Output of a DFT surrogate for materials that may not exist (not calculations)

[ML-r2SCAN+rVV10] non-crystalline tantalum gallium silicon oxide (Ta0.57Ga0.35Si0.08O2.11) (remark: a learned potential made the glass): gravimetric density = 6.4 g/cc
[ML-r²SCAN] amorphous Si65Y30P5 oxide (remark: a learned potential made the glass): static dielectric constant = 7.4
[ML-r²SCAN] AuIn5S8 (space group F-43m): K0 = 75 GPa
[ML-r2SCAN+rVV10] PrMg (100) [Pm-3m] on B (10-11) [R-3m] (remark: this method failed a lab check): work of separation (WoS) = 3.4 J/m^2
[ML-r2SCAN+rVV10] Sb2S3 (100) [Pnma] on BaTe (100) [Fm-3m] (remark: this method failed a lab check): work of separation (WoS) = 0.3 J/m^2
[ML-r²SCAN] SrAgGeP3 (space group P31m): G = 26 GPa
[ML-r²SCAN] Sc8Ti2Mn4In2Co (space group P4mm): predicted bandgap = 0.0 eV
[ML-HSE06 + spin-orbit coupling] Si0.9375Sn0.0625/Si0.46875Ge0.53125 on InAs(001) (remark: this method failed a lab check): CBM of Si0.46875Ge0.53125 relative to Si0.9375Sn0.0625 = 0.2 eV
[ML-r2SCAN+rVV10 with HSE06 band edges] Ir (001)/B2O3 (01−11): Schottky barrier to the conduction band = 4.1 eV
[ML-r2SCAN+rVV10] C11H17NO3S (space group P-1): E_f = -0.3 eV per atom
[ML-HSE] Cu2FeSiS4 (space group I-42m), Ga_{Fe} defect (remark: further charges may be stable): (0/−) thermodynamic transition level above the valence band edge = 1.9 eV
[ML-r2SCAN+rVV10] ordered HfZrIn0.5Ga0.5Se5 (space group I-42m): E_f = -1.3 eV per atom
[ML-r2SCAN with HSE06 band edges] CdZn2S3 (space group Fdd2), Ni_{Zn} defect, defect formation energy minimized over growth conditions (remark: further charges may be stable): ΔHf (EF = E_VBM + Eg/2) = 0.4 eV
[ML-r2SCAN+rVV10] P42/mnm TaO2(100) on P4/mmm NbIr(100) (remark: this method failed a lab check): work of separation (WoS) = 2.8 J/m^2
[ML-r2SCAN+rVV10] bilayer ScAgP2Se6 (remark: this method failed a lab check): reversible work of separation per unit interface area = 0.25 J/m^2
[ML-r²SCAN] Ba3Bi on amorphous Al2O3 (remark: a learned potential made the glass): rigid work of separation = 2.2 J/m^2
[ML-r2SCAN+rVV10] Cd3Tl2Sb3 (space group C2/m): predicted bandgap = 0.0 eV
[ML-r2SCAN+U] Na3Ca2UCo3O9 (space group P1): predicted bandgap = 1.7 eV
[ML-r²SCAN] LaTaS4 (10-12) (space group P32): surface energy γ = 0.4 J/m^2
[ML-r²SCAN] Hg2CdSe3 (space group Cc) (remark: without LO-TO splitting): ω_max(Γ) = 190 cm⁻¹
[ML-r2SCAN+rVV10] Sr3Ti3Ge3S10O5 (space group C2/c): predicted bandgap = 1.3 eV
[ML-r2SCAN+rVV10] CsScUS5 (space group Cmcm): G = 19 GPa
[ML-HSE] ordered Ga0.875Al0.125As (space group F-43m), N_{As} defect (remark: further charges may be stable): (0/−) thermodynamic transition level above the valence band edge = 1.4 eV
[ML-r²SCAN] GaN (10-10) contacted by YSe: specific interface energy γi = 0.2 J/m^2